Output of a DFT surrogate for possibly hypothetical materials:

According to ML-HSE06 hybrid DFT, the (100) face of Cl4Hg2Pd (P4/ncc) (from the bulk band edges) has an ionization energy of 7.03 eV.
At the ML-r2SCAN meta-GGA level, the (131) face of AsCs2InTe (C2/m) (from the bulk band edges) shows an ionization energy of 3.43 eV.
At the ML-r2SCAN+U level, the (10-1) face of CrO4Ta (P2_1/c) (from the bulk band edges) shows an ionization energy of 7.05 eV.
At the ML-HSE06 hybrid DFT level, the (10-2) face of C14H10Li2O6 (P2_1/c) (from the bulk band edges) shows an ionization energy of 6.12 eV.